Machine-learning estimates for materials that may not exist.

Calculations on Y4Si2C (C2/m) with ML-DFT-r2SCAN yield a B0 of 77 GPa. With ML-r2SCAN with HSE06's shift, we obtain for amorphous Nb92K8 oxide (remark: a learned potential made the glass; this method failed a lab check) a predicted Tauc bandgap Eg of 4.14 eV.